Values estimated by a neural network for materials that may not exist (not calculations)

Ba$_{7}$SrMgSi$_{12}$O$_{15}$(CN$_{2}$)$_{6}$N$_{8}$ (space group P1) was studied in ML-PBE0 (remark: without LO-TO splitting), where its highest zone-center phonon frequency equals 2324 cm⁻¹.
Within ML-r2SCAN+rVV10, a neutral Rb vacancy in Rb3La2PuS6 (space group C2/m) (Rb-rich) is found to have a formation energy of 2.72 eV.
K$_{2}$Na$_{4}$Li$_{4}$InAg$_{4}$ (space group P31m) was studied in ML-DFT (PBEsol), where its shear modulus equals 5.5 GPa.
Within ML-r2SCAN meta-GGA, Mn$_{5}$Sc$_{2}$S$_{8}$ (space group I4/mmm) is found to have a bulk modulus of 77 GPa.
1L-BiOBr in contact with Tl(10$\bar{1}$0) was studied in ML-r2SCAN+rVV10, where its unrelaxed work of separation equals 0.31 J/m².
Within ML-HSEsol, Ca$_{2}$MgGaSi$_{2}$As$_{5}$S (space group P1) (remark: without LO-TO splitting) is found to have a highest zone-center phonon frequency of 467 cm⁻¹.
Within ML-r2SCAN meta-GGA, a (0001)-oriented surface of BiRhTiO$_{6}$ (space group P312) is found to have a surface energy of 0.70 J/m².
P solute in Ti at 500 K was studied in ML-r2SCAN meta-GGA, where its free energy of segregation to grain boundaries equals -0.68 eV.
Ru-doped hcp-Co at 900 K was studied in ML-r2SCAN meta-GGA, where its free energy of segregation to grain boundaries equals -0.20 eV.
Within ML-r2SCAN meta-GGA, AuCuTiSe$_{3}$ (space group P2$_{1}$/m) is found to have a hole mass of 0.72 m_e.
$\mathrm{V_{Rb}}^{0}$ in RbPHS$_{3}$ (space group C2/m) (under rubidium-rich conditions) was studied in ML-r2SCAN+rVV10, where its formation energy equals 4.52 eV.
1L-BiOBr in contact with TiTe$_{2}$ was studied in ML-r2SCAN+rVV10, where its unrelaxed work of separation equals 0.22 J/m².
Within ML-r2SCAN with HSE06's shift, amorphous La98Zn2 oxynitride with 50% N (remark: a learned potential made the glass; this method failed a lab check) is found to have a predicted Tauc gap of 2.60 eV.
Within ML-r2SCAN+rVV10, 1L-MoSSe (Se side down) in contact with In(101) is found to have a unrelaxed work of separation of 0.44 J/m².
Within ML-r2SCAN meta-GGA, amorphous W48Nb32Co20 (remark: a learned potential made the glass) is found to have a formation energy of 0.27 eV/atom.
monolayer MoS2 on Pd(100) was studied in ML-r2SCAN+rVV10, where its unrelaxed work of separation equals 1.66 J/m².
a-(Al$_{2}$O$_{3}$)$_{0.504}$(SiO$_{2}$)$_{0.45}$(La$_{2}$O$_{3}$)$_{0.047}$ was studied in an ML model of a learned potential, where its density equals 2.96 g/cm³.
Within ML-r2SCAN meta-GGA, AlV/a-HfO$_{2}$ (remark: a learned potential made the glass) is found to have a unrelaxed work of separation of 2.05 J/m².
Within ML-r2SCAN meta-GGA, Li2MgHfS4 (space group I-4m2) is found to have a mean electron effective mass of 0.38 electron masses.
NbPtZn (space group P63/mmc) was studied in ML-DFT (PBEsol), where its resistivity at 300 K equals 19.9 μΩ cm.
Within ML-DD-RSH-CAM with spin-orbit coupling, CdAlSbTe (space group R3m) is found to have a predicted band gap of 1.72 eV.
$\mathrm{Mg_{Sc}}$ in Sc$_{2}$O$_{3}$ (space group Ia$\bar{3}$) (under the most favorable growth conditions for the defect) was studied in ML-r2SCAN with HSE06 band edges (remark: further charges may be stable), where its formation energy with Fermi level in mid gap equals -0.08 eV.
Zn$_{2}$Mn$_{3}$O$_{8}$ (space group P6$_{3}$mc) was studied in ML-r2SCAN and r2SCAN+rVV10, where its electronic permittivity equals 6.30.
Within ML-r2SCAN meta-GGA, CsNaEuMn$_{2}$F$_{11}$ (space group I422) is found to have a mean electron effective mass of 15.7 electron masses.
ZnO(10$\bar{1}$0) with a Hf$_{2}$Au overlayer was studied in ML-r2SCAN with HSE06 band edges (remark: this method failed a lab check), where its electron barrier equals -0.30 eV.
Within ML-r2SCAN meta-GGA, F solute in Cu at 500 K is found to have a free energy of segregation to grain boundaries of -0.97 eV.
monolayer BiOI on Zn(10-10) was studied in ML-r2SCAN+rVV10, where its unrelaxed work of separation equals 0.30 J/m².
a-As$_{22}$Te$_{60}$Se$_{18}$ (at.%) was studied in ML-r2SCAN+D3 (remark: a learned potential made the glass), where its formation energy equals 0.09 eV/atom.
Within ML-r2SCAN meta-GGA, a pair of Mg_Sc and Sc_Mg antisite defects in LaMg$_{16}$Sc$_{7}$P$_{2}$ (space group I4/mmm) (charge: 0) is found to have an energy to exchange two nearby atoms of 0.38 eV.
Within ML-r2SCAN+rVV10 with HSE06 band edges, α-Al(111) on a tetragonal Ba$_{2}$PbO$_{4}$(001) substrate (remark: this method failed a lab check) is found to have an electron barrier of -0.17 eV.
a-(SnO$_{2}$)$_{0.613}$(ZnO)$_{0.312}$(Ga$_{2}$O$_{3}$)$_{0.075}$ was studied in ML-r2SCAN+rVV10 (remark: a learned potential made the glass), where its density equals 6.24 g/cm³.
Rb$_{2}$TaAg$_{8}$PS$_{10}$ (space group P1) (at T = 300 K) was studied in ML-r2SCAN+rVV10, where its isotopically pure lattice thermal conductivity equals 0.293 W/(m K).